Values estimated by a neural network for known or invented materials:

Task: estimate the ML-r²SCAN result for V₂Ga₅ on GaSb (110).
Answer: interface energy 1.1 J/m²

Q: What does ML-r²SCAN give for Fe on CdSe (101̄0)?
A: The interface energy is 3.2 J/m².

Q: What does ML-r²SCAN give for PdGa₅ on InAs (110)?
A: The interface energy is 0.4 J/m².

Task: estimate the ML-r²SCAN result for TiH₂ on AlN (0001).
Answer: interface energy 1.6 J/m²

Task: estimate the ML-r²SCAN result for La2Ni3 on c-BN(110).
Answer: interface energy 2.8 J/m²

Task: estimate the ML-r²SCAN result for Mo₂S₃ on AlGaN₂ (0001).
Answer: interface energy 1.5 J/m²

Q: What does ML-r²SCAN give for RhTe₂ on β-Ga₂O₃ (001)?
A: The interface energy is 1.5 J/m².

Task: estimate the ML-r²SCAN result for Ag₃In on 3C-SiC (001).
Answer: interface energy 1.8 J/m²

Q: What does ML-r²SCAN give for PtSi on GaN (0001̄)?
A: The interface energy is 1.1 J/m².

Task: estimate the ML-r²SCAN result for Ta₂Se on SiGe (001).
Answer: interface energy 0.5 J/m²

Task: estimate the ML-r²SCAN result for MgAg on Si (111), with interfacial Ba.
Answer: interface energy 0.5 J/m²

Q: What does ML-r²SCAN give for MoSi₂ on AlN (0001̄)?
A: The interface energy is 2.8 J/m².

Task: estimate the ML-r²SCAN result for HfGe₂ on ZnO (101̄0).
Answer: interface energy -2.0 J/m²

Task: estimate the ML-r²SCAN result for Ta₃Sn on CdZnTe₂ (110).
Answer: interface energy 1.0 J/m²

Q: What does ML-r²SCAN give for TaB on In2AsP(110)?
A: The interface energy is 1.8 J/m².

Task: estimate the ML-r²SCAN result for SrGe on F-terminated diamond (111).
Answer: interface energy -5.6 J/m²